| Crystal | Symmetry | Theory | Mean linear thermal expansion at 300 K [ppm/K] |
|---|---|---|---|
| Cd8Te7S | F-43m | ML-r2SCAN+rVV10 | 4.4 |